Rough figures, taken from calculations and perturbed at random

crystal & symmetry & system & theory & remark & result \\
\hline
alpha-GaN & - & Ca_Ga-H_i & approximate HSE06 & - & charge-state transition level (+/0) referenced to the VBM 0.09 eV \\
monoclinic HfO2 & P2_1/c & Ba_Hf-Vac_O & approximate HSE06 & - & charge-state transition level (2−/3−) referenced to the VBM 5.64 eV \\
4H-SiC & P63mc & P on C's site next to a vacancy of Si & approximate HSE06 & P_C–v_Si(0) can rearrange into a lower defect; P_C–v_Si(-1) can rearrange into a lower defect; P_C–v_Si can rearrange into a lower defect & acceptor ionization energy (0/−) 1.75 eV \\